Estimates for ideal, clean interfaces

- Na(100) on top of CuAl2(211): ML-predicted r2SCAN+rVV10 ideal work of separation (W_sep) 1.08 J m⁻²
- Cu3AsS4(010) on top of RbSmO2(0001): ML-predicted r2SCAN+rVV10 ideal work of separation (W_sep) 0.39 J m⁻²
- P63/mmc RhTe(10-11) on P-1 Bi4O7(100): ML-predicted r2SCAN+rVV10 (remark: this method failed a lab check: work of separation) ideal work of separation (W_sep) 1.34 J m⁻²
- W2B(211) on top of CoB(210): ML-predicted r2SCAN+rVV10 ideal work of separation (W_sep) 5.13 J m⁻²
- SmRh(100) on top of Cu(111): ML-predicted r2SCAN+rVV10 ideal work of separation (W_sep) 3.41 J m⁻²
- MoC(10-10) on top of BeO2H2(001): ML-predicted r2SCAN+rVV10 (remark: this method failed a lab check: work of separation) ideal work of separation (W_sep) 0.64 J m⁻²
- P63/mmc Ru2B3(10-11) on P4/mmm FePt(001): ML-predicted r2SCAN+rVV10 ideal work of separation (W_sep) 5.08 J m⁻²
- MoO3(100) on top of orthorhombic perovskite BaTiO3(010): ML-predicted r2SCAN+rVV10 ideal work of separation (W_sep) 0.43 J m⁻²